Rough figures, taken from calculations and perturbed at random

approximate r2SCAN run on Al₂O₃ (#167), scandium–vacancy pair moving on the aluminum sublattice, corundum, 3- charge state finished: E_mig for 3D diffusion = 2.86 eV
approximate r2SCAN run on ZrO₂ (#14), interstitial magnesium (Mgᵢ) diffusion, monoclinic, 2+ charge state finished: E_mig for 3D diffusion = 2.9 eV
approximate r2SCAN run on TiO₂ (#141), interstitial vanadium diffusion, anatase, 5+ charge state finished: E_mig for 3D diffusion = 1.86 eV
approximate HSE06 run on BN (F-43m), Ta migration by the interstitial mechanism, zinc-blende, charge +2, unpaired electrons: 1 finished: E_mig for 3D diffusion = 2.06 eV
approximate r2SCAN run on GeO₂ (#136), silicon–vacancy pair moving on the germanium sublattice, rutile, 4- charge state finished: migration energy barrier along the [0 0 1] direction = 3.17 eV
approximate r2SCAN run on GaP (#216), interstitial gold (Auᵢ) diffusion, zinc-blende, 1- charge state finished: E_mig for 3D diffusion = 0.91 eV
approximate HSE06 run on HfSiO₄ (#141), interstitial titanium (Tiᵢ) diffusion, zircon-type, 2+ charge state, unpaired electrons: 2 finished: migration energy barrier along the [0 0 1] direction = 0.29 eV
approximate HSE06 run on SrTiO₃ (#140), interstitial boron (Bᵢ) diffusion, tetragonal, 3+ charge state finished: E_mig for 3D diffusion = 1.69 eV